Within an ML model of a dielectric-dependent hybrid + spin-orbit coupling, the junction between YxBi1−xInO3 (x = 0.5) and LaAlxGa1−xO3 (x = 0.5), (001) orientation, at the in-plane lattice constant of SrTiO3 (remark: this method failed a lab check) is found to have a valence-band offset (first layer minus the second layer) of 1.0 eV.
the junction between β-(AlxGa1−x)2O3 (x = 0.625) and β-(AlxGa1−x)2O3 (x = 0.25), (001) orientation, at the in-plane lattice constant of β-Al1.5Ga0.5O3 was studied in an ML model of a dielectric-dependent hybrid + spin-orbit coupling (remark: this method failed a lab check), where its valence-band offset (first layer minus the second layer) equals -0.2 eV.
the junction between NaTaxSb1−xO3 (x = 0.25) and KNbO3, (001) orientation, at the in-plane lattice constant of Sr0.5Ca0.5HfO3 was studied in an ML model of a dielectric-dependent hybrid + spin-orbit coupling (remark: this method failed a lab check), where its valence-band offset (first layer minus the second layer) equals -0.5 eV.
KNbO3/K0.5Ag0.5NbO3 on Sr0.5Pb0.5Hf0.25Ti0.75O3(001) was studied in an ML model of a dielectric-dependent hybrid + spin-orbit coupling (remark: this method failed a lab check), where its valence-band offset (first layer minus the second layer) equals -0.3 eV.